Ti2Ta2Rh (I4/mmm, tetragonal) / ML-r²SCAN / bulk modulus: 180 GPa
Fr3K3Yb2F12 (P4/nmm) / ML-r²SCAN / bulk modulus: 40.3 GPa
Mg4Rh3Au (I4/mmm, tetragonal) / ML-r²SCAN / bulk modulus: 122 GPa
V6Rh5Co (Immm, orthorhombic) / ML-r²SCAN / bulk modulus: 225 GPa